Surrogate-model predictions

When vacancy-mediated Be diffusion on the Zn sublattice in zinc monoselenide (2- charge state) is calculated with ML-r2SCAN, the migration barrier is 1.5 eV.
We ran ML-predicted r2SCAN on interstitial Ti (Tiᵢ) diffusion in diamond-cubic carbon [Fd3̄m, no. 227] (2+ charge state) and found that its migration barrier is 2.29 eV.
We ran estimated r2SCAN on interstitial Si (Siᵢ) diffusion in monoclinic zirconium oxide [P2₁/c, no. 14] (2+ charge state) and found that its migration barrier is 2.45 eV.
When Se migration by the vacancy mechanism in La2O3 [P-3m1] (hexagonal, on O's site, paired with a vacancy of O, charge 0) is calculated with surrogate HSE06, the migration barrier is 2.02 eV.
When interstitial Ni (Niᵢ) diffusion in polar orthorhombic hafnium dioxide [Pca2₁, no. 29] (3+ charge state) is calculated with ML-estimated r2SCAN, the migration barrier is 2.79 eV.
We ran ML-estimated r2SCAN on P migration by the interstitial mechanism in ZnTe [F-43m] (zinc-blende, charge +1) and found that its migration barrier is 0.55 eV.
When B migration by the interstitial mechanism in GeO2 [P3121] (α-quartz, charge +3) is calculated with ML-predicted r2SCAN, the migration barrier is 0.75 eV.
We ran ML-predicted r2SCAN on Ni migration by the vacancy mechanism in GaSb [F-43m] (zinc-blende, on Ga's site, paired with a vacancy of Ga, charge 0) and found that its migration barrier is 1.43 eV.
When Na migration by the vacancy mechanism in AlN [P63mc] (wurtzite, on Al's site, paired with a vacancy of Al, charge -5) is calculated with ML-estimated r2SCAN, the migration barrier is 2.58 eV.
We ran estimated r2SCAN on interstitial Co (Coᵢ) diffusion in ordered zincblende SiGe [F4̄3m, no. 216] (neutral charge state) and found that its migration barrier is 0.41 eV.
When Ta migration by the interstitial mechanism in CaF2 [Fm-3m] (fluorite-type, charge +2) is calculated with ML-predicted r2SCAN, the migration barrier is 2.27 eV.
We ran ML-predicted r2SCAN on interstitial F (Fᵢ) diffusion in C54 titanium disilicide [Fddd, no. 70] and found that its migration barrier is 0.81 eV.
When interstitial Sn (Snᵢ) diffusion in aluminium arsenide (2+ charge state) is calculated with surrogate r2SCAN, the migration barrier is 1.43 eV.
We ran ML-estimated HSE06 on interstitial Zr (Zrᵢ) diffusion in rhombohedral yttrium oxide fluoride [R3̄m, no. 166] (2+ charge state) and found that its migration barrier is 1.85 eV.
We ran surrogate r2SCAN on vacancy-mediated O diffusion on the Co sublattice in fluorite-type cobalt disilicide [Fm3̄m, no. 225] and found that its migration barrier is 3.69 eV.
When vacancy-mediated Co diffusion on the Si sublattice in 4H-carborundum [P6₃mc, no. 186] (neutral charge state) is calculated with surrogate r2SCAN, the migration barrier is 3.92 eV.